Machine-learning estimates, not calculations

According to ML-HSE06, a single O atom replacing Hf and Mg at a site normally held by Hf on neighbouring sites in HfO2 [Pca21] (remark: shallow levels aren't counted) has a E(-5/-6) − E_VBM of 4.59 eV.